| Compound | Symmetry | Functional | Result |
|---|---|---|---|
| Nb2WMo2O14 | R-3m | ML-DFT-r2SCAN | r2SCAN high-frequency relative permittivity 4.88 |
| Ti₃Cr₃InNi₃S₁₃ | R3̄m, No. 166 | ML-DFT-r2SCAN | r2SCAN high-frequency relative permittivity 13.9 |
| C₁₆H₁₇ClN₂O₃ | P1̄, No. 2 | ML-DFT-HSE06 | optical permittivity ε_opt 2.87 |
| LiAsO₃ | R3̄, No. 148 | ML-r2SCANh | optical permittivity ε_opt 3.22 |
| Rb3Sb2Cl9 | P-3m1 | ML-DFT-HSE06 | optical permittivity ε_opt 3.40 |
| BaNi₈Cl₂O₁₃ | Pc, No. 7 | ML-DFT-r2SCAN | r2SCAN high-frequency relative permittivity 7.13 |
| In2Sn2O7 | P21/c | ML-DFT-r2SCAN | optical permittivity ε_opt 4.17 |
| HoScSe₃ | Pnma, No. 62 | ML-DFT-HSE06 | optical permittivity ε_opt 7.85 |
| BaMn₂O₄ | I4₁/a, No. 88 | ML-r2SCANh | optical permittivity ε_opt 4.52 |
| LiMg₆ScO₈ | P4/mmm, No. 123 | ML-DFT-r2SCAN | r2SCAN high-frequency relative permittivity 3.29 |
| Lu2MgTiO6 | P21/c | ML-DFT-r2SCAN | r2SCAN high-frequency relative permittivity 4.55 |
| Li₂MnP₂O₇ | P2₁/c, No. 14 | ML-DFT-HSE06 | optical permittivity ε_opt 2.55 |
| Ag2MnP2S6 | C2/c | ML-r2SCAN+rVV10 and HSE06 | optical permittivity ε_opt 5.90 |
| PbZrI6 | C2/c | ML-DFT-r2SCAN | r2SCAN high-frequency relative permittivity 5.59 |
| CaCr₂O₄ | P2/m, No. 10 | ML-r2SCAN and HSE06 | optical permittivity ε_opt 4.05 |
| ScInS₂ | P6₃/mmc, No. 194 | ML-DFT-r2SCAN | r2SCAN high-frequency relative permittivity 9.5 |
| MnSe | P6₃/mmc, No. 194 | ML-DFT-HSE06 | optical permittivity ε_opt 8.2 |
| YCrPrO₆ | P4₂nm, No. 102 | ML-DFT-HSE06 | optical permittivity ε_opt 5.19 |
| Sr₃HfO₅ | P4/ncc, No. 130 | ML-DFT-HSE06 | optical permittivity ε_opt 3.29 |
| NaLiV₂O₆ | C2/c, No. 15 | ML-DFT-r2SCAN | optical permittivity ε_opt 3.37 |
| BaPuO₄ | Pbcm, No. 57 | ML-r2SCANh | optical permittivity ε_opt 4.63 |
| Sr₂VO₄F | Pbca, No. 61 | ML-DFT-HSE06 | optical permittivity ε_opt 2.95 |
| Zn₃Ti₄PdPt₃In₃Sn | Cm, No. 8 | ML-HSE06, on the structure from r2SCAN+rVV10 | high-frequency dielectric constant (HSE06) 19.5 |
| Rb6GaSb3 | P21/m | ML-DFT-r2SCAN | r2SCAN high-frequency relative permittivity 6.50 |
| Ac₅La₅Bi₆O₂₄ | P2₁2₁2₁, No. 19 | ML-r2SCAN+U and HSE06 | optical permittivity ε_opt 4.55 |
| Ca₃B₄C₄O₁₂ | P6/mmm, No. 191 | ML-DFT-r2SCAN | optical permittivity ε_opt 2.64 |
| MgMnS₂ | Pmn2₁, No. 31 | ML-HSE06, on the structure from r2SCAN+rVV10 | optical permittivity ε_opt 4.35 |
| CaCu2SnS4 | I-42m | ML-HSE06, on the structure from r2SCAN | high-frequency dielectric constant (HSE06) 6.05 |
| K4Mg7P4H2O16F8 | C2/c | ML-PBEsol+U | optical permittivity ε_opt 2.38 |
| Si₁₃As₉ | P2/m, No. 10 | ML-DFT-r2SCAN | r2SCAN high-frequency relative permittivity 8.9 |
| InMo₄As₃Ir₃Se₈S₃ | F4̄3m, No. 216 | ML-DFT-HSE06 | optical permittivity ε_opt 12.3 |
| ScSe₂ | Pnma, No. 62 | ML-DFT-r2SCAN | r2SCAN high-frequency relative permittivity 10.6 |